Calculated results with some random noise added

## bulk 2H-WSe2, As(i) in the +1 charge state, unpaired electrons: 2
approximate r2SCAN results
remark: r2SCAN's barrier changed by -0.17 eV from the smaller supercell to the larger, so it may not be converged in the cell's size
migration barrier (within the (0 0 1) plane): 0.27 eV

## zircon, ZrSiO4, N_i, q = +3
approximate HSE06 results
rate-limiting migration barrier (in all three dimensions): 2.53 eV